Estimated by a model fitted to DFT

The 1NN complex of substitutional Se on the O site with interstitial Hf in baddeleyite-type HfO2 was studied in surrogate HSE06 (remark: shallow levels aren't counted), where its location of ε(+4/+3) above the valence band edge equals 3.46 eV.
Within surrogate HSE06, a missing O atom beside a Ca atom occupying a Ga site in crystalline InGaZnO4, with Ga and Zn ordered in rows is found to have a binding energy (positive if they attract) (Ca_Ga(-1) + v_O(0) → Ca_Ga–v_O(-1)) of 0.28 eV.
Within ML-estimated HSE06, one Co atom in an interstitial position immediately neighbouring the F_O substitutional defect in α-Al2O3 (remark: shallow levels aren't counted) is found to have a transition level above valence band (0/-1) of 7.41 eV.
Within surrogate HSE06, the Sr_Ti-V_O complex in rutile (TiO2) is found to have a binding energy with pair and constituents neutral of 5.48 eV.
Within ML-estimated HSE06, a complex of B replacing a La atom and Hf substituting for La in A-type La2O3 is found to have a binding energy (positive if they attract) (Fermi level at mid-gap) of 0.49 eV.
A complex of Cu at a Hf site and Ti on the Zr site in HfZrO4 (Pc) (an ordered alloy) was studied in estimated HSE06 (remark: shallow levels aren't counted), where its +1/0 ionization level above the VBM equals 0.65 eV.
Within ML-HSE06, the nearest-neighbour pair of one Ga atom in place of a host C atom and Mg substituting for C in 3C-SiC (F-43m) is found to have a pair binding energy for a Fermi level at mid-gap of 1.43 eV.
Within ML-HSE06, the first-neighbour pair formed by Zn at a site normally held by Cd and a single Ti atom replacing Cd in zinc-blende CdTe (remark: shallow levels aren't counted) is found to have a E(+2/+1) − E_VBM of 0.82 eV.
C at a site normally held by O as a nearest neighbour of one Zr atom in place of a host Sn atom in cassiterite (SnO2) was studied in ML-estimated HSE06 (remark: shallow levels aren't counted), where its +6/+4 charge-state transition energy above the VBM equals 1.24 eV.
Fe on Ga's site next to P on Ga's site in zinc-blende GaAs was studied in ML-HSE06, where its energy lowering upon pairing, Fe_Ga(-1) + P_Ga(+2) → Fe_Ga–P_Ga(+1) equals 0.69 eV.
N at a site normally held by As as a nearest neighbour of Cl at a site normally held by As in zinc-blende AlAs (F-43m) was studied in estimated HSE06 (remark: shallow levels aren't counted), where its location of ε(+1/0) above the valence band edge equals 1.35 eV.
Ba replacing a Zr atom paired with an extra, interstitial Co atom in monoclinic ZrO2 was studied in surrogate HSE06 (remark: shallow levels aren't counted), where its +2/+1 level relative to the VBM equals 0.98 eV.